Neural-network predictions (not simulated directly).

Calculations on Ta<sub>4</sub>GaB (P4/mcc) with ML-DFT (r2SCAN) yield a DOS at the Fermi level of 0.43 per eV per atom.
With ML-DFT (r2SCAN), we obtain for OsCuGe (P4/nmm) a solar absorptivity of the opaque material of 49 %.
With ML-r2SCAN with HSE06 band edges, we obtain for PdSn/O-terminated diamond (001) (remark: this method failed a lab check) a Schottky barrier Φ<sub>p</sub> of 2.1 eV.
With ML-r2SCAN + spin-orbit coupling, we obtain for SrV<sub>2</sub>F<sub>12</sub> (C2) a magnitude of the conduction-band spin splitting of 0 meV.